Approximate values from a learned model

When Mo2N deposited on AlN(0001) is calculated with ML-r2SCAN, the interface energy per unit area is 1.8 J/m2.
We ran ML-r2SCAN on TiNi deposited on InP(110) and found that its interface energy per unit area is -0.3 J/m2.
When BaGe on Si(111), with segregated Be is calculated with ML-r2SCAN, the interface energy per unit area is 0.5 J/m2.
When PdCu3 deposited on c-BN(001) is calculated with ML-r2SCAN, the interface energy per unit area is 4.7 J/m2.
When ScRh3 deposited on In2AsP(110) is calculated with ML-r2SCAN, the interface energy per unit area is -0.2 J/m2.
When Mo2B deposited on GaSb(110) is calculated with ML-r2SCAN, the interface energy per unit area is 1.5 J/m2.
We ran ML-r2SCAN on Hf2Si deposited on N-terminated diamond(100) and found that its interface energy per unit area is 2.0 J/m2.
When ErAu deposited on InGaAs2(001) is calculated with ML-r2SCAN, the interface energy per unit area is -0.4 J/m2.
When Ni2Ge deposited on diamond(111) is calculated with ML-r2SCAN, the interface energy per unit area is 3.4 J/m2.
We ran ML-r2SCAN on Sc5Si3 deposited on diamond(110) and found that its interface energy per unit area is 3.5 J/m2.
We ran ML-r2SCAN on YGa deposited on ZnTe(001) and found that its interface energy per unit area is -0.7 J/m2.
We ran ML-r2SCAN on YGe deposited on ZnSe(001) and found that its interface energy per unit area is -1.1 J/m2.